Bi24MoSb7Te48 (Cm) was studied in ML-r2SCAN+rVV10, where its effective mass of holes equals 2.39 mₑ.

Mo2Ga16O24Se3S (Pm) was studied in ML-HSE06+D3, where its estimated Eg equals 2.17 eV.

SrZrO3/La0.5Y0.5ScO3 on Ba0.5Sr0.5ZrO3(001) was studied in an ML model of a dielectric-dependent hybrid + SOC (remark: this method failed a lab check), where its VBO (SrZrO3 relative to La0.5Y0.5ScO3) equals -0.53 eV.

Within ML-BEEF-vdW, on RPBE's structures, the (100) surface plane of PdMgYLa (P2_1/m) is found to have a BEEF-vdW oxygen adsorption energy E_ads of -3.19 eV.

Within ML-r2SCAN+rVV10 with HSE06 band edges, Fd-3m Si(111) deposited on I-42d CuAlS2(101) is found to have a VBO (Si relative to CuAlS2) of 1.12 eV.

P6_3/mmc Mg(0001) on top of R-3m Sr2NBr(10-11), coincidence cell 2 was studied in ML-r2SCAN+rVV10 with HSE06 band edges (remark: this method failed a lab check), where its Schottky barrier Φn equals 1.57 eV.

Within ML-DFT (r2SCAN), the (001) surface plane of ScLaDy3 (Cmcm) is found to have a vacuum work function of 3.29 eV.

Within an ML model of a dielectric-dependent hybrid + SOC, the Ca0.5Pb0.5Zr0.25Hf0.75O3/SrHfO3 heterojunction, (001) orientation, at the in-plane lattice constant of Y0.5Bi0.5LuO3 (remark: this method failed a lab check) is found to have a CBO (SrHfO3 relative to Ca0.5Pb0.5Zr0.25Hf0.75O3) of 0.55 eV.

Hydrogen on the tellurium site in RuTe2 (Pnnm) was studied in ML-r2SCAN with HSE06 band edges (remark: further charges may be stable), where its (+1/0) CTL above the VBM equals 0.32 eV.

Within an ML model of a dielectric-dependent hybrid + SOC, the β-Al0.75In0.5Ga0.75O3/β-Al1.25In0.5Ga0.25O3 heterojunction, (010) orientation, at the in-plane lattice constant of β-Al0.5Ga1.5O3 (remark: this method failed a lab check) is found to have a CBO (β-Al1.25In0.5Ga0.25O3 relative to β-Al0.75In0.5Ga0.75O3) of 0.47 eV.

Within ML-r2SCAN+rVV10 with HSE06 band edges, 1L Bi2Te3 on a ZrTe2 electrode (remark: this method failed a lab check) is found to have a Schottky barrier Φn of -0.07 eV.

Within ML-hybrid DFT (HSE06), Te11F15N3O3 (P2_1) is found to have an estimated Eg of 2.13 eV.

The (001) surface plane of ZnAg2O2 (I4/mmm) (from the bulk band edges) was studied in ML-r2SCAN+U, where its ionisation energy equals 4.90 eV.

glassy Mg30.4Si15O43.1N11.5 was studied in ML-DFT (r2SCAN) (remark: a learned potential made the glass), where its formation energy per atom equals -2.48 eV atom⁻¹.

Within ML-r2SCAN+rVV10, Sr2CuBiTe2Au (P2_13) is found to have a B0 of 43.5 GPa.

The (110) surface plane of CdBiO2Br (P4mm) was studied in ML-DFT (r2SCAN), where its ionisation energy equals 6.22 eV.